Machine-learning estimates, not calculations

- Al (111)/TiB (101) interface: ML-r²SCAN+rVV10 (remark: this method has passed no lab check, and failed one on pairs that react) ideal work of separation 3.02 J m⁻²
- Ta2C (01-11) [P-3m1] on top of NiB (010) [Cmcm]: ML-r²SCAN+rVV10 ideal work of separation 3.75 J m⁻²
- MoSi2 (101) [I4/mmm] on top of BaSnF6 (11-20) [R-3]: ML-r²SCAN+rVV10 (remark: this method failed a lab check: work of separation) ideal work of separation 0.5 J m⁻²
- RuAl (110)/Ta2Si (112) interface: ML-r²SCAN+rVV10 (remark: this method has passed no lab check, and failed one on pairs that react) ideal work of separation 4.23 J m⁻²
- AlP (111)A [F-43m] on top of BiI3 (0001) [R-3]: ML-r²SCAN+rVV10 ideal work of separation 0.39 J m⁻²
- LaTaO4 (100) [P21/c] on top of Li2S (110) [Fm-3m]: ML-r²SCAN+rVV10 ideal work of separation 1.38 J m⁻²
- Pm-3m YPd3(111) on Pnma LaGaO3(110): ML-r²SCAN+rVV10 (remark: this method failed a lab check: work of separation) ideal work of separation 1.68 J m⁻²
- R-3c Ga2O3(0001) on C2/m In2Ge2O7(010): ML-r²SCAN+rVV10 ideal work of separation 2.09 J m⁻²
- R-3m B6P(10-11) on Pnma LaInO3(001): ML-r²SCAN+rVV10 ideal work of separation 2.62 J m⁻²
- Ti2GaN (0001) [P63/mmc] on top of CuSbS2 (001) [Pnma]: ML-r²SCAN+rVV10 (remark: this method failed a lab check: work of separation) ideal work of separation 3.72 J m⁻²
- P-3m1 TiSe2(0001) on P-6m2 MoP(0001): ML-r²SCAN+rVV10 ideal work of separation 2.35 J m⁻²
- Imm2 Cu2GeTe3(010) on Fm-3m RbBr(110): ML-r²SCAN+rVV10 (remark: this method failed a lab check: work of separation) ideal work of separation 0.22 J m⁻²
- TiCoSb (100) [F-43m] on top of Rb2P3 (111) [Fmmm]: ML-r²SCAN+rVV10 ideal work of separation 1.14 J m⁻²
- Pbam Pb3O4(100) on Pnma Sr2Si(100): ML-r²SCAN+rVV10 ideal work of separation 1.73 J m⁻²
- LaNi2 (100) [Fd-3m] on top of Mo3Ge (100) [Pm-3n]: ML-r²SCAN+rVV10 ideal work of separation 3.89 J m⁻²
- Cmcm BaPdS2(110) on P63mc AlN(0001)A: ML-r²SCAN+rVV10 ideal work of separation 1 J m⁻²
- Pm-3m Cu3Au(100) on P-421m AgYTe2(001): ML-r²SCAN+rVV10 (remark: this method failed a lab check: work of separation) ideal work of separation 1.37 J m⁻²
- P4/nmm SnO(001) on Fm-3m LiF(100): ML-r²SCAN+rVV10 ideal work of separation 0.22 J m⁻²
- ZrNi3 (10-10) [P63/mmc] on top of V2AlC (0001) [P63/mmc]: ML-r²SCAN+rVV10 ideal work of separation 5.35 J m⁻²
- I4/mcm Nb5Ge3(110) on P-6m2 TaN(11-20): ML-r²SCAN+rVV10 ideal work of separation 4.03 J m⁻²
- NbIr3 (110) [Pm-3m] on top of InBr (010) [Cmcm]: ML-r²SCAN+rVV10 (remark: this method failed a lab check: work of separation) ideal work of separation 1.84 J m⁻²
- Co2MnSn (100) [Fm-3m] on top of CdZnTe2 (001) [P-4m2] [zincblende (100)]: ML-r²SCAN+rVV10 (remark: this method failed a lab check: work of separation) ideal work of separation 1.86 J m⁻²
- Pnma HfSi(210) on Fm-3m HfN(100): ML-r²SCAN+rVV10 ideal work of separation 1.89 J m⁻²
- Ag (110) [Fm-3m] on top of ZrSi2 (001) [Cmcm]: ML-r²SCAN+rVV10 ideal work of separation 1.97 J m⁻²